These calculated values have been blurred a little, so none is exact

approximate HSE06 gives a Ca_Al substitution next to a Hf_Al substitution in wurtzite AlN [P63mc] a binding energy (attraction positive) for Ca_Al(-1) + Hf_Al(+1) → Ca_Al–Hf_Al(0) of 0.33 eV.
approximate HSE06 gives C substituting for N adjacent to the O_N substitutional defect in beta-Si3N4 [P63/m] (remark: C_N–O_N(-1) has rearranged away from the named sites; the host may rearrange around C_N–O_N(-1); C_N–O_N(-2) has rearranged away from the named sites; the host may rearrange around C_N–O_N(-2)) a ε(-1/-2) referenced to the valence band edge of 4.17 eV.
approximate HSE06 gives the 1NN complex of Ge on the Y sublattice with the O vacancy in bixbyite Y2O3 a transition level above valence band (+1/-1) of 4.2 eV.
approximate HSE06 gives a single Hf vacancy in the first coordination shell of an extra H atom between lattice sites in o-HfO2 [Pca21] (remark: the host may rearrange around v_Hf–H_i(0)) a ε(0/-1) − E_V of 1.36 eV.
approximate r2SCAN gives Ti on interstitial sites in charge state +2 in YF3 (orthorhombic, unpaired electrons: 2) a rate-limiting migration barrier (along [0 1 0]) of 1.49 eV.
approximate HSE06 gives N on O's site next to a vacancy of O in cubic Sc2O3 [Ia-3] (remark: N_O–v_O(+6) may not be converged) a (+6/+4) level measured from the valence band maximum of 0.8 eV.
approximate HSE06 gives the N_P-O_P pair in zinc-blende GaP a binding energy (positive if they attract) (Fermi level at the valence band's top) of -0.04 eV.
approximate HSE06 predicts that Zr at a site normally held by Si immediately neighbouring an interstitial O atom in alpha-quartz SiO2 [P3221] has a transition level above valence band (0/-1) of 3.99 eV.